Rough figures, taken from calculations and perturbed at random.

If you need the electron barrier from the lower sheet into the upper for antimonene/tungsten disulfide bilayer, approximate r²SCAN+rVV10 with HSE06 band edges gives about 0.68 eV.
In this work, the electron barrier from the lower sheet into the upper for tungsten sulfoselenide/antimony triiodide bilayer at the approximate r²SCAN+rVV10 with HSE06 band edges level is about 0.14 eV.
For HfSSe/W₀.₇₅Mo₀.₂₅Se₂ bilayer, the electron barrier from the lower sheet into the upper at the approximate r²SCAN+rVV10 with HSE06 band edges level of theory is about -0.67 eV.
In the case of zirconium triselenide/indium monoselenide bilayer, the electron barrier from the lower sheet into the upper from approximate r²SCAN+rVV10 with HSE06 band edges is about -0.03 eV.
In the approximate r²SCAN+rVV10 with HSE06 band edges description of aluminum oxychloride/tin monosulfide bilayer, the electron barrier from the lower sheet into the upper is about 1.8 eV.
